Output of a DFT surrogate.

Within ML-r2SCAN meta-GGA, cubic Mg4SrTiSb2O12 (space group Fd-3m, No. 227) is found to have an elastic shear modulus of 110 GPa.

A (100) slab of monoclinic Hf4InRh2Au (space group P21/c, No. 14) was studied in ML-r2SCAN meta-GGA, where its work function equals 4.25 eV.

Within ML-r²SCAN+rVV10 with HSE06 band edges, Pm-3m NiAl(110) on P21/c Pb2O3(100) (remark: this method failed a lab check) is found to have an electron barrier height of 0.49 eV.

Within ML-r²SCAN with hybrid band edges, an a-Ti0.8Zn0.2O1.8 gate dielectric on ML MoTe2 (remark: a learned potential made the glass; this method failed a lab check) is found to have a conduction-band edge of the insulator above that of the semiconductor of 0.19 eV.